SrY$_{2}$O$_{5}$ (space group P1) by ML-HSE06, on the structure from r2SCAN+U => high-frequency dielectric constant ε$_{∞}$ 3.4
Be$_{3}$PBr$_{2}$Cl (space group Pm) by ML-HSEsol => high-frequency dielectric constant ε$_{∞}$ 3.8
AgZn$_{2}$GaS$_{4}$ (space group I$\bar{4}$2m) by ML-r2SCAN meta-GGA => clamped-ion permittivity ε$_{∞}$ computed with the r2SCAN functional 5.8
Cu$_{2}$GaAlTe$_{4}$ (space group I$\bar{4}$) by ML-r2SCAN meta-GGA => clamped-ion permittivity ε$_{∞}$ computed with the r2SCAN functional 10
Na16Np2W3O23 (space group P-1) by ML-PBEsol+U => high-frequency dielectric constant ε$_{∞}$ 3.6
KNaIn$_{2}$W$_{4}$O$_{16}$ (space group R3) by ML-HSE06 hybrid DFT => high-frequency dielectric constant ε$_{∞}$ 3.8
Sc$_{2}$NbBiO$_{8}$ (space group Pmc2$_{1}$) by ML-HSE06 hybrid DFT => high-frequency dielectric constant ε$_{∞}$ 4.9
RbAlMo$_{2}$Se$_{8}$ (space group P$\bar{3}$m1) by ML-r2SCAN meta-GGA => high-frequency dielectric constant ε$_{∞}$ 7.0
AlO(NO$_{3}$) (space group Pcca) by ML-HSE06 hybrid DFT => high-frequency dielectric constant ε$_{∞}$ 2.5
Ca8ZnCo3Si8O28 (space group P-4) by ML-HSE06 hybrid DFT => high-frequency dielectric constant ε$_{∞}$ 2.8
MgHg$_{2}$S$_{3}$ (space group Cmc2$_{1}$) by ML-r2SCAN meta-GGA => clamped-ion permittivity ε$_{∞}$ computed with the r2SCAN functional 6.3
CsTmZnSe$_{3}$ (space group Cmcm) by ML-r2SCAN meta-GGA => clamped-ion permittivity ε$_{∞}$ computed with the r2SCAN functional 5.0
K3RbMnTl3O8 (space group C2) by ML-r2SCAN meta-GGA => high-frequency dielectric constant ε$_{∞}$ 4.4
NpCr$_{2}$CdXeF$_{16}$ (space group Immm) by ML-HSE06 hybrid DFT => high-frequency dielectric constant ε$_{∞}$ 2.3
KYO$_{2}$ (space group Pbcn) by ML-r2SCAN meta-GGA => clamped-ion permittivity ε$_{∞}$ computed with the r2SCAN functional 3.4
CdIr$_{2}$Te$_{4}$ (space group Fd$\bar{3}$m) by ML-r2SCAN meta-GGA => clamped-ion permittivity ε$_{∞}$ computed with the r2SCAN functional 15
YNb$_{7}$Bi$_{2}$SO$_{21}$ (space group P6$_{3}$22) by ML-r2SCAN meta-GGA => high-frequency dielectric constant ε$_{∞}$ 6.2
Cs2Mg2GeTe6 (space group Pcca) by ML-r2SCANh => high-frequency dielectric constant ε$_{∞}$ 5.7
ZnGe$_{2}$F$_{6}$ (space group Pmn2$_{1}$) by ML-HSE06 hybrid DFT => high-frequency dielectric constant ε$_{∞}$ 2.5
Rb6Si2P3C2N6 (space group P-3m1) by ML-r2SCAN meta-GGA => high-frequency dielectric constant ε$_{∞}$ 3.5
MgZn$_{4}$S$_{5}$ (space group P3m1) by ML-r2SCAN and r2SCAN+rVV10 => high-frequency dielectric constant ε$_{∞}$ 5.0
Sr$_{3}$Fe$_{3}$TaSi$_{2}$O$_{14}$ (space group P321) by ML-r2SCAN+U and HSE06 => high-frequency dielectric constant ε$_{∞}$ 3.5
Li2B2Se5 (space group Cmcm) by ML-r2SCAN meta-GGA => clamped-ion permittivity ε$_{∞}$ computed with the r2SCAN functional 4.8
Cd$_{2}$Ge$_{2}$Te$_{3}$Se (space group R3m) by ML-r2SCAN meta-GGA => clamped-ion permittivity ε$_{∞}$ computed with the r2SCAN functional 16
Sr$_{12}$Y$_{4}$As$_{3}$IrO$_{24}$ (space group R$\bar{3}$c) by ML-r2SCAN meta-GGA => clamped-ion permittivity ε$_{∞}$ computed with the r2SCAN functional 4.1
Cr3Bi2Au3O12 (space group Fdd2) by ML-HSE06, on the structure from r2SCAN => ε$_{∞}$ (HSE06) 6.9
BaY$_{2}$Mg$_{2}$Cr$_{4}$Se$_{12}$ (space group Fd$\bar{3}$m) by ML-HSE06 hybrid DFT => high-frequency dielectric constant ε$_{∞}$ 7.4
ZnGa$_{2}$SnP$_{4}$ (space group I$\bar{4}$) by ML-r2SCAN meta-GGA => high-frequency dielectric constant ε$_{∞}$ 10
CaIn$_{4}$O$_{7}$ (space group C2/c) by ML-r2SCAN meta-GGA => high-frequency dielectric constant ε$_{∞}$ 3.6
Ra2HfS4 (space group I4/mmm) by ML-r2SCAN meta-GGA => high-frequency dielectric constant ε$_{∞}$ 6.0
Mg$_{8}$AlGa$_{3}$Cu$_{4}$Te$_{16}$ (space group Pmn2$_{1}$) by ML-r2SCAN meta-GGA => clamped-ion permittivity ε$_{∞}$ computed with the r2SCAN functional 7.2
Sr2As2TeO9 (space group P21) by ML-r2SCAN meta-GGA => high-frequency dielectric constant ε$_{∞}$ 3.3